ML estimates (not simulated directly).

an ML model of a dielectric-dependent hybrid + SOC predicts that CaZrO3/SrSn0.5Ge0.5O3 on SrTiO3(001) (remark: this method failed a lab check) has a valence-band offset (CaZrO3 minus SrSn0.5Ge0.5O3) of 0.1 eV.